Machine-learning estimates for known or invented materials (not calculations).

ML-r2SCAN with HSE06 band edges run on TiSe–GaAs (001) interface (remark: this method failed a lab check) finished: electron barrier = 0.82 eV